ML-r²SCAN+rVV10 gives a gold(I) bromide (001) [P4₂/ncm]/cadmium silicon arsenide (110) [I-42d] junction (remark: this method failed a lab check) a work of interfacial separation of 0.2 J/m2.